Neither calculated nor measured, every value below is a machine-learned model's estimate of what the named method would find. Some random noise has been added.

Using ML-estimated HSE, we find that the complex binding energy (neutral pair from neutral constituents, positive = bound) for a substitutional silver impurity at the silicon site paired with the fluorine interstitial (Ag_Si–Fᵢ) in zincblende SiGe (alloy with ordered site occupancy) is about 0.63 eV.
The ML-estimated HSE value of the incremental interstitial binding energy for the defect in diamond cubic Si (Fd-3m) made by adding Fe at an interstitial site to a vacancy whose nearest neighbours include two Sb (remark: all defects neutral) is 3.1 eV.
The predicted binding energy (neutral pair from neutral constituents, energy released on pairing) for interstitial C next to interstitial Co in diamond-cubic Ge (Fd-3m), using ML-estimated HSE, is 1.98 eV.
For reference, the ML-estimated HSE binding energy (positive if they attract) (between neutral defects) for the P-N pair (P_Ge–N_i) in zinc blende Si0.5Ge0.5 (ordered mixed crystal) is 1.7 eV.
